Surrogate-model predictions

crystal; functional; remark; interface separation energy [J m-2]
Fd-3m lutetium titanate (100) with a P4_2/nmc zirconia(001) overlayer; ML-estimated r²SCAN+rVV10; -; 2.13
P4_2/mnm chromium dioxide (100) with a R-3m PdCoO2(01-12) overlayer; ML-estimated r²SCAN+rVV10; -; 1.81
P-3m1 Ho2O2Se(01-11) with a P-62m Pd2Ge(11-21) overlayer; ML-estimated r²SCAN+rVV10; this method failed a lab check: work of separation; 1.14
Cmcm scandium monogermanide (111) with a Fm-3m hafnium nitride (100) overlayer; ML-estimated r²SCAN+rVV10; -; 2.03
Fd-3m germanium(111) with a Pnma palladium monogermanide (111) overlayer; ML-estimated r²SCAN+rVV10; this method failed a lab check: work of separation; 1.98
Pbcn dimolybdenum carbide (111) with a P6_3/mmc cobalt(10-11) overlayer; ML-estimated r²SCAN+rVV10; -; 3.85
Fm-3m barium fluoride (111) with a P6/mmm YGa2(10-11) overlayer; ML-estimated r²SCAN+rVV10; this method failed a lab check: work of separation; 0.77
Pm-3m ScPt(110) with a Fm-3m dirhodium phosphide (100) overlayer; ML-estimated r²SCAN+rVV10; -; 3.93